Please note that all values here are machine-learned estimates of the indicated method's results, not actual calculations or measurements. Some random noise has been added.

The entry for the silver–chlorine complex (Ag_i–Cl_i) in c-BN records the ML-predicted HSE06 pairing energy (neutral pair from neutral constituents, energy cost of separating the pair) as 3.4 eV.
This section concerns a single Cl interstitial at the interface of silicon(110) with an overlayer of trichromium silicide (remark: an idealized interface), whose interface segregation energy (referenced to the dopant inside the semiconductor, negative if the best interface site attracts it) in ML-predicted r²SCAN is -3.3 eV.
Question: For the Hf_i defect attached to the vacancy-dopant cluster Ge2V in diamond cubic Si, what is the trap binding energy (last interstitial only, all species neutral, positive if trapped) in ML-predicted HSE06? Answer: 3.60 eV.
The ML-predicted r²SCAN+rVV10 work of separation (relaxed, with the impurity staying on whichever surface gives the lower energy) for strontium(111) on N-terminated ε-Fe2N-type ditantalum nitride (-12-11) with a sheet density of 5.9e14 H atoms per cm² trapped beneath the film (remark: this method has passed no lab check, and failed one on pairs that react) is 1.64 J m⁻².
Q: What is the ML-predicted r²SCAN+rVV10 work of separation (relaxed, with the impurity staying on whichever surface gives the lower energy) for the copper(111)/tantalum nitride (11-20) (ε-TaN type) interface with 0.60 ML of Si (remark: this method has passed no lab check, and failed one on pairs that react)? A: 1.7 J m⁻².
ML-predicted r²SCAN predicts the interface segregation energy (referenced to the dopant inside the semiconductor, negative if the best interface site attracts it) for a single Ni interstitial placed at the iridium-on-germanium(001) interface (remark: an idealized interface) to be -1.7 eV.
For the work of separation (relaxed separated slabs minus the joined interface, per unit area, with the impurity on its preferred side) for the interface between antimony(0001) and rock salt-type potassium chloride (001) containing an amount of Al equivalent to 0.83 ML (remark: this method failed a lab check: a work of adhesion's change between two substrates), the ML-predicted r²SCAN+rVV10 value is about 0.4 J m⁻².
Using ML-predicted r²SCAN, we find that the interfacial segregation energy (energy at the preferred interface site, taking the semiconductor interior as zero) for C at an interstitial site where tantalum digermanide meets silicon(001) (remark: an idealized interface) is -2.60 eV.
We report the ML-predicted r²SCAN segregation energy (dopant energy at the best interface site minus that inside the semiconductor) for the Ta interstitial located at the silicon(110)/ditantalum boride boundary (remark: an idealized interface) as about -2.68 eV.
The binding energy (positive if they attract) (between neutral defects) for a vacancy of Ca next to La on Ca's site in CaF2 (Fm-3m), according to ML-predicted HSE06, is 6.6 eV.
Within the ML-predicted HSE06 approximation, the binding energy (positive if they attract) (between neutral defects) for a Cd–Be defect pair (Cd_Ge–Be_Ge) in zinc-blende SiGe (ordered alloy) takes the value about 0.6 eV.
The binding energy (positive if they attract) (between neutral defects) that ML-predicted HSE06 assigns to Bi on Hf's site next to Cu on Hf's site in HfO2 (Pca21) is about 3.66 eV.
For a Mg substitutional on Sn next to the Pt interstitial (Mg_Sn–Pt_i) in α-stannous oxide, ML-predicted HSE06 gives the association energy for neutral defects (> 0 is attractive) as 0.85 eV.
At the ML-predicted r²SCAN level, the work of separation (relaxed separated slabs minus the joined interface, per unit area, with the impurity on its preferred side) for tantalum nitride (001) (rock salt type) coated with titanium nitride (001), with 1.0e15 atoms/cm² of S at the boundary (remark: not checked against measurements) is about 0.77 J m⁻².
